Within an ML model of the study of a defect (r²SCAN, against HSE06's band edges), a S interstitial in tetragonal CuInSnSe4 (space group I-4) (remark: further charges may be stable) is found to have an E_form (mid-gap Fermi level, growth conditions favoring the defect) of 1.67 eV.
A Te monovacancy in tetragonal Ca4Ge9TeSe12S3 (space group I-4m2) (in the growth that favours it most) was studied in ML-r²SCAN with HSE06 band edges (remark: further charges may be stable), where its defect formation energy at mid-gap equals 0.78 eV.
A Na interstitial in tetragonal Ag6SiO4(SO4) (space group I41/amd) was studied in an ML model of the study of a defect (r²SCAN, against HSE06's band edges, with one trapped carrier's self-interaction removed) (remark: further charges may be stable), where its E_form (mid-gap Fermi level, growth conditions favoring the defect) equals 2.00 eV.
Within an ML model of the study of a defect (r²SCAN, against HSE06's band edges), Bi on the Se site in orthorhombic CdZn4Se4S (space group Imm2) (remark: further charges may be stable) is found to have an E_form (mid-gap Fermi level, growth conditions favoring the defect) of 1.75 eV.